Estimates for ideal, clean interfaces

Calculations on face-centered cubic Ni(110)/CrSi2-type NbGe<sub>2</sub>(0001) with estimated r²SCAN+rVV10 yield a work of separation of 4.21 J/m². With estimated r²SCAN+rVV10, we obtain for CsCl-type ErMg(110)/orthorhombic SrH<sub>2</sub>(100) (remark: this method failed a lab check: work of separation) a work of separation of 1.24 J/m². With estimated r²SCAN+rVV10, we obtain for hexagonal TaS<sub>2</sub>(0001)/trigonal Cs<sub>2</sub>PtC<sub>2</sub>(10-10) (remark: this method failed a lab check: work of separation) a work of separation of 0.67 J/m². Calculations on L12-ordered CuAu<sub>3</sub>(111)/cubic TaIr<sub>3</sub>(111) with estimated r²SCAN+rVV10 yield a work of separation of 3.76 J/m². With estimated r²SCAN+rVV10, we obtain for Pm-3m TbMg(100) on I-4 Cu2ZnGeTe4(001) (remark: this method failed a lab check: work of separation) a work of separation of 2.79 J/m². With estimated r²SCAN+rVV10, we obtain for orthorhombic Mo<sub>2</sub>C(010)/ζ-Fe2N-type W<sub>2</sub>C(111) a work of separation of 5.12 J/m². With estimated r²SCAN+rVV10, we obtain for cubic HfW<sub>2</sub>(111)/hexagonal Ti<sub>2</sub>InN(0001) a work of separation of 6.03 J/m². With estimated r²SCAN+rVV10, we obtain for tetragonal TiH<sub>2</sub>(112)/hexagonal Ru(10-10) a work of separation of 3.68 J/m². With estimated r²SCAN+rVV10, we obtain for P21/m ZrS3(001) on Fd-3m MgRh2O4(110) a work of separation of 0.94 J/m². With estimated r²SCAN+rVV10, we obtain for Fd-3m MgAl2O4(110) on Fm-3m RbI(110) a work of separation of 0.42 J/m². Calculations on bct In(001)/PbFCl-type LaSF(001) with estimated r²SCAN+rVV10 (remark: this method failed a lab check: work of separation) yield a work of separation of 0.48 J/m². Calculations on orthorhombic LaOS(110)/hexagonal MgTe(10-10) with estimated r²SCAN+rVV10 yield a work of separation of 0.74 J/m². With estimated r²SCAN+rVV10, we obtain for tetragonal CoPt(001)/orthorhombic GdScO<sub>3</sub>(001) (remark: this method failed a lab check: work of separation) a work of separation of 2.42 J/m². Calculations on the M′-fergusonite-structured YTaO<sub>4</sub>(−111)–Hf(0001) interface with estimated r²SCAN+rVV10 (remark: this method failed a lab check: a work of adhesion's change between two substrates) yield a work of separation of 2.07 J/m². With estimated r²SCAN+rVV10, we obtain for P-3m1 Ti2O(0001) on P21 HfZrO4(10-2) [ferroelectric hafnia (210)] (remark: this method failed a lab check: work of separation) a work of separation of 2.74 J/m². With estimated r²SCAN+rVV10, we obtain for Sc(0001) on W5Si3(101) (W5Si3 structure) (remark: this method has passed no lab check, and failed one on pairs that react) a work of separation of 4.05 J/m². Calculations on α-Ti<sub>3</sub>SiC<sub>2</sub>(0001)/tetragonal SrTiN<sub>2</sub>(001) with estimated r²SCAN+rVV10 (remark: this method failed a lab check: work of separation) yield a work of separation of 1 J/m². Calculations on cubic CuI(110)/orthorhombic Pb<sub>2</sub>OClF(010) with estimated r²SCAN+rVV10 yield a work of separation of 0.21 J/m². With estimated r²SCAN+rVV10, we obtain for the rhombohedral trifluoride-structured AlF<sub>3</sub>(01−12)–Ir(001) interface (remark: this method failed a lab check: a work of adhesion's change between two substrates) a work of separation of 0.44 J/m². Calculations on cubic Sr<sub>3</sub>SnO(100)/cubic RuAl(100) with estimated r²SCAN+rVV10 yield a work of separation of 2.86 J/m². With estimated r²SCAN+rVV10, we obtain for monoclinic Pt<sub>3</sub>Si(11-1)/hexagonal ZrB<sub>2</sub>(10-11) a work of separation of 3.7 J/m². With estimated r²SCAN+rVV10, we obtain for cubic GaN(110)/tetragonal Ga<sub>2</sub>AsP(112) [zincblende (110)] a work of separation of 1.79 J/m². With estimated r²SCAN+rVV10, we obtain for P4/mmm TiAl(001) on R-3m RbTmS2(10-11) (remark: this method failed a lab check: work of separation) a work of separation of 1.69 J/m². With estimated r²SCAN+rVV10, we obtain for monoclinic Hf<sub>2</sub>Te(100)/tetragonal Sr<sub>3</sub>Ti<sub>2</sub>O<sub>7</sub>(001) (remark: this method failed a lab check: work of separation) a work of separation of 1.12 J/m².